{"formula": "Cs3LaY2Se6", "sg": "#12", "xc": "ML-r2SCAN+rVV10", "heat of formation [eV/atom]": -2.06}
{"formula": "ZnFeZr2O6", "sg": "#15", "xc": "ML-r2SCAN+U and HSE06", "high-frequency dielectric constant": 4.17}
{"formula": "Sc3Sr electrode on amorphous ZrO2, with 4.5 O/nm² at the interface", "xc": "ML-DFT (r2SCAN)", "remark": "a learned potential made the glass", "unrelaxed work of separation [J/m^2]": 4.22}
{"formula": "ZnTi4H2Te4(H2Te)2 bilayer", "xc": "ML-r2SCAN+rVV10", "remark": "this method failed a lab check", "interfacial work of separation [J/m^2]": 0.332}
{"formula": "Fm-3m Ir(111) on P-1 Bi4O7(010)", "xc": "ML-r2SCAN+rVV10 with HSE06 band edges", "remark": "this method failed a lab check", "Schottky barrier Φn [eV]": 0.90}
{"formula": "S4MgTa", "sg": "#216", "xc": "ML-DFT (r2SCAN)", "predicted electronic band gap [eV]": 0.00}
{"formula": "Cu3AgP8", "sg": "P1", "case": "(10-1) surface, from the bulk band edges", "xc": "ML-DFT (r2SCAN)", "IP [eV]": 5.03}
{"formula": "Cu2CdSiSe4", "sg": "Pmn21", "xc": "ML-DFT (r2SCAN)", "heat of formation [eV/atom]": -0.48}
{"formula": "Dy6Ge2SiTe3", "sg": "C2/m", "xc": "ML-r2SCAN+rVV10", "heat of formation [eV/atom]": -1.37}
{"formula": "NaTaO3/LaAlO3 on AgSbO3(001)", "xc": "an ML model of a dielectric-dependent hybrid with spin–orbit coupling", "remark": "this method failed a lab check", "VBO (NaTaO3 relative to LaAlO3) [eV]": -0.30}
{"formula": "CaMgSe2(10-14) surface", "sg": "#166", "xc": "ML-r2SCAN+rVV10", "IP [eV]": 5.16}
{"formula": "Co3Au2ZnGe2", "sg": "Fmmm", "case": "(001) surface", "xc": "ML-DFT (r2SCAN)", "hydrogen adsorption energy calculated with the r²SCAN functional [eV]": 0.10}
{"formula": "Sc3AlC4", "sg": "#71", "xc": "ML-DFT (r2SCAN)", "predicted electronic band gap [eV]": 0.00}
{"formula": "La3ScAl8V3Ru2", "sg": "Pmmn", "xc": "ML-r2SCAN+rVV10", "G [GPa]": 59}
{"formula": "melt-quenched amorphous Si-La-Y-Ti-O-N (cation ratio Si:La:Y:Ti = 40:33:23:4, N/(N+O) = 0.34)", "xc": "ML-DFT (r2SCAN)", "remark": "a learned potential made the glass", "predicted electronic band gap taking tail states into account [eV]": 2.85}
{"formula": "monolayer PtS2 on ZrTe2", "xc": "ML-r2SCAN+rVV10 with HSE06 band edges", "remark": "this method failed a lab check", "Schottky barrier Φn [eV]": 0.79}
{"formula": "Ra2La(CO3)3F", "sg": "#11", "xc": "ML-DFT (r2SCAN)", "low-frequency dielectric constant": 9.9}
{"formula": "KBaNbS4", "sg": "Pnma", "case": "Ba migration by the interstitial mechanism, charge: 2, path: the easiest", "xc": "ML-HSE06 on a learned potential's paths", "migration barrier [eV]": 0.48}
{"formula": "Y24In2Fe2Co13Ir2(0001) surface", "sg": "#164", "xc": "an ML model of the study of adsorption in HSE06 (starting from r2SCAN's structures)", "DFT-HSE06 adsorption energy of atomic sulfur [eV]": -3.20}
{"formula": "Ag3La2Ge3P6", "sg": "I-43m", "case": "neutral Ag vacancy, Ag-rich", "xc": "ML-DFT (r2SCAN)", "defect formation enthalpy ΔHf [eV]": 0.47}
{"formula": "In0.375Al0.375Ga0.25As/Cd0.25Mg0.75S on Zn0.75Cd0.25Se(001)", "xc": "ML-HSE06 with spin–orbit coupling", "remark": "this method failed a lab check", "CBO (Cd0.25Mg0.75S relative to In0.375Al0.375Ga0.25As) [eV]": 0.22}
{"formula": "Cd2Al(SSe4)2BrF2·4H2O", "sg": "#87", "xc": "ML-DFT (r2SCAN)", "high-frequency dielectric constant": 4.18}
{"formula": "Ge3Ag", "sg": "#6", "case": "interstitial Ge (Ge(i)) diffusion, path: the easiest", "xc": "ML-r2SCAN on a learned potential's paths", "migration barrier [eV]": 0.24}
{"formula": "a-SiO2/a-HfO2 heterostructure with a ternary oxide interlayer of 75 cation% Eu and 25 cation% Lu", "xc": "ML-DFT (r2SCAN)", "remark": "a learned potential made the glass; this method failed a lab check; the HfO2 is largely crystalline", "ΔVt [V]": -0.379}